# A fitted model's guesses (not calculations)

Pt5HfSi [P4/mmm] was studied in ML-r²SCAN, where its Debye temperature equals 307 K.

LiFe2Al [C2/m] was studied in ML-r²SCAN, where its imaginary dielectric function ε2(633 nm) equals 18.

Within ML-r²SCAN, Pt2Co2Pd [Cmcm] is found to have a ρ of 15 g/cm3.

Within ML-r2SCAN+rVV10, RbSrPuBr6 [P-31c] is found to have an energy offset of the next same-spin conduction band of 0.0 eV.

Ga2Rh3Y3F [Amm2] was studied in ML-r²SCAN, where its longitudinal elastic wave velocity (vl) equals 4.8 km/s.

Within ML-r2SCAN+rVV10, Y2TlBi [Cmcm] is found to have a ρλ of 38 ×10⁻¹⁶ Ω m².

Within ML-r²SCAN, RuMg4Dy5 [P4/mmm] is found to have an absorptive part of the interband relative permittivity at 1.5 eV of 21.

Within ML-r2SCAN with spin–orbit coupling, Ca2BaP2 [P-3m1] is found to have a spin-splitting strength α in the conduction band of 0.000 eV Å.

Sr2TeS [R-3m] was studied in ML-r2SCAN+rVV10, where its splitting of the top two valence bands equals 0.00 eV.

Ga2PtTi [P4/mmm] was studied in ML-r²SCAN, where its average interband dielectric loss factor ε″ over the 800–2500 nm band equals 30.

Within ML-r²SCAN, HfCo2N2 [I4/mmm] is found to have a ρ of 10 g/cm3.

IrNiBa2O6 [Fm-3m] (absolute temperature 300 K) was studied in ML-r²SCAN, where its heat-capacity-weighted mean anharmonic linewidth relative to frequency (%) equals 1.6.

Within ML-r²SCAN, RhRu5Ga9Mg24Ba6 [R3m] is found to have a hyperbolic spectral bandwidth Δ(ħω) of 0.00 eV.

In2AgMo [P4/mmm] was studied in ML-r²SCAN, where its ρλ equals 19 ×10⁻¹⁶ Ω m².

LaAuBi3 [Amm2] was studied in ML-r2SCAN+rVV10, where its unscreened plasma energy of the conduction electrons equals 4.0 eV.

Within ML-r²SCAN, As5CuS8 [C2] is found to have a r2SCAN Eg w/o SOC of 1.0 eV.

Within ML-r2SCAN with HSE06 band edges, Mg incorporated on the Al sublattice in Al2Ge2O7 [C2/c] (remark: further charges may be stable) is found to have a (0/-) thermodynamic transition level below the conduction band edge of 4.3 eV.

Mn4V3Ti2 [P-3m1] was studied in ML-r²SCAN, where its T_vis of a 10 nm film equals 22 %.

NaAg23P8S32 [I-4] was studied in ML-r2SCANh, where its estimated electronic band gap Eg with SOC included equals 2.4 eV.

Within ML-r2SCAN+U, GaFe2Ba3O9 [P-3m1] is found to have a F_vib(50 K) of 50 meV/atom.

Nb(110) on C(111) (diamond structure) was studied in ML-r2SCAN+rVV10 (remark: this method failed a lab check), where its contact angle equals 78 °.

Within ML-r2SCAN+rVV10 shifted to the HSE06 gap, AsO2SbF6 [Cmmm] is found to have a static index of refraction (electronic only) of 1.49.

Within ML-r2SCAN+rVV10, NaRbSiTe3 [P-1] is found to have an estimated electronic band gap Eg with SOC included of 1.3 eV.

Within ML-r2SCAN+rVV10, Tl4AgO4I (110) [P4/n] (from the bulk band edges) is found to have a conduction band minimum below the vacuum level of 4.0 eV.